Estimates, from a fitted model

# ML-estimated C_13 [GPa]; ML-estimated volume modulus [GPa]
Zr5O3: 121 182
potassium hexafluorostannate(IV): 13.6 26.3
Sr₀.₀₃Ba₀.₉₇H₂O₂: 17.4 34.6
Sb2Te2Se0.5S0.5 (R-3m): 25.0 41.5
antimony(V) fluoride: 3.30 14.2
Ti0.92Sc0.08: 65 98
SrHgF₄: 53 76
KHoO₂: 35.0 86